Neural-network predictions for known or invented materials:

Cl2Na2O8SiU2 (space group Pnnm) / ML-r2SCAN / mh*: 4.4 mₑ